{"compound": "orthorhombic SrZrO3(010) with a Sc5Si3(10-10) overlayer", "method": "ML-r2SCAN+rVV10 with HSE06 band edges", "remark": "this method failed a lab check", "electron barrier height [eV]": 0.75}